Properties predicted by machine learning for possibly hypothetical materials (not calculations):

We ran ML-r2SCAN+rVV10 on Cr2BaS4 in Pmmn, orthorhombic and found that its vibrational free energy F_vib at T = 600 K is -112 meV per atom.